Compound  Space group  Theory  Result
BaVO2(AsO4)  P21/c  ML-r2SCAN  m_h 6.3 m_0
Ba4GeCl10  R-3m  ML-r2SCAN+rVV10  m_h 4.9 m_0
monoclinic HfGe₃S₅O₃  P2₁/m  ML-r2SCAN+rVV10, without spin-orbit coupling, averaged at 300 K, over all directions  ⟨m_h*⟩ 1.47 m_0
monoclinic Cs₂AlOHF₅  P2₁/c  ML-r2SCAN+rVV10  m_h 34 m_0
Si39P2Se40S39  P1  ML-HSE06 with spin-orbit coupling where it matters, averaged at 300 K, over all directions  average hole effective mass (HSE06) 4.7 m_0
trigonal KMg₂CoH₈  P3̄m1  ML-r2SCAN  m_h 2.66 m_0
orthorhombic Cs₂PtBr₄  Pnma  ML-r2SCAN+rVV10  m_h 10.3 m_0
orthorhombic GdYAg₂Se₄  Cmm2  ML-r2SCAN  m_h 0.51 m_0
triclinic MgGa₈(PO₄)₁₂  P1  ML-r2SCAN+U  m_h 18.0 m_0
RbTlSn2Cl6  P21/c  ML-r2SCAN+rVV10  m_h 1.52 m_0
triclinic Cs₂InPS₄  P1̄  ML-r2SCAN+rVV10  m_h 4.6 m_0
triclinic Cu₃GeSi₂O₉  P1̄  ML-r2SCAN+U  m_h 12.0 m_0
Mo3SeCl7  P3m1  ML-r2SCAN+U+rVV10  m_h 5.8 m_0
cubic PrMn₃Sc₄O₁₂  Im3̄  ML-r2SCAN+U  m_h 4.6 m_0
tetragonal Cs₂Sr₂BiAs  P4mm  ML-r2SCAN+rVV10  m_h 1.55 m_0
triclinic C₇H₁₄N₂O₄  P1̄  ML-r2SCAN+rVV10  m_h 9.3 m_0